Estimated by a model fitted to DFT

crystal  space group  system  theory  remark  result
baddeleyite-type HfO2  -  complex of C on the O site and K at a Hf site  ML-estimated HSE06  shallow levels aren't counted  ε(-2/-3) − E_V 3.9 eV
monoclinic ZrO2  P21/c  Mn at a Zr site beside I replacing an O atom  surrogate HSE06  shallow levels aren't counted  thermodynamic +2/+1 level above the valence band 0.9 eV
wurtzite GaN  -  Ga on N's site next to Nb on Ga's site  ML-estimated HSE06  shallow levels aren't counted  +6/+4 ionization level above the VBM 0.1 eV
3C-SiC  -  B on C's site next to interstitial N  surrogate HSE06  shallow levels aren't counted  transition level for +3/+2 relative to the VBM 0.19 eV